At the ML-r2SCAN level, a neutral titanium monovacancy in titanium zinc iron arsenide (Ti6Zn2Fe37As15) (P-62m, No. 189) (titanium-rich environment) shows a formation energy of 1.81 eV. At the ML-r2SCAN level, a neutral selenium monovacancy in Sb2Se2O9 (P321, No. 150) (selenium-rich environment) shows a formation energy of 5.31 eV. According to ML-r2SCAN, a neutral S vacancy in BaLa2MnS5 (I4/mcm) (S-rich) has a formation energy of 3.76 eV. At the ML-r2SCAN level, a neutral gold monovacancy in barium gold vanadium telluride (Ba2Au3VTe6) (C2/c, No. 15) (gold-rich environment) shows a formation energy of 0.49 eV. According to ML-r2SCAN, a neutral lanthanum monovacancy in barium lanthanum ruthenium oxide (Ba3LaRu2O9) (P6_3/mmc, No. 194) (lanthanum-rich environment) has a formation energy of 8.05 eV. At the ML-r2SCAN level, a neutral indium monovacancy in ordered Sr0.5Ca0.5Al0.5In1.5As2 (P-3m1, No. 164) (indium-rich environment) shows a formation energy of 1.57 eV. According to ML-r2SCAN+U, a neutral O vacancy in TlCr3O8 (P21/m) (O-rich) has a formation energy of 1.94 eV. According to ML-r2SCAN+rVV10, a neutral sulfur monovacancy in ordered MgTe0.0625S0.9375 (I-43m, No. 217) (sulfur-rich environment) has a formation energy of 4.81 eV. According to ML-r2SCAN, a neutral arsenic monovacancy in PtAs2O6 (Pmna, No. 53) (arsenic-rich environment) has a formation energy of 5.59 eV. According to ML-r2SCAN, a neutral Er vacancy in ErVO3 (C2) (Er-rich) has a formation energy of 6.90 eV. At the ML-r2SCAN level, a neutral Ge vacancy in Ag2ZnGeS4 (I-42m) (Ge-rich) shows a formation energy of 4.01 eV. At the ML-r2SCAN level, a neutral arsenic monovacancy in CdGaAs2RuSe2 (Pnma, No. 62) (arsenic-rich environment) shows a formation energy of 2.20 eV. According to ML-r2SCAN, a neutral nitrogen monovacancy in samarium yttrium nickel nitride (SmYNiN2) (Pnma, No. 62) (nitrogen-rich environment) has a formation energy of 3.14 eV. According to ML-r2SCAN, a neutral silicon monovacancy in lanthanum platinum silicide (La2Pt6Si) (C2/m, No. 12) (silicon-rich environment) has a formation energy of 2.68 eV. According to ML-r2SCAN+U, a neutral silicon monovacancy in dinickel orthosilicate (Pnma, No. 62) (silicon-rich environment) has a formation energy of 12.37 eV. According to ML-r2SCAN, a neutral strontium monovacancy in Sr-Ag compound SrAg (Pm-3m, No. 221) (strontium-rich environment) has a formation energy of 1.70 eV.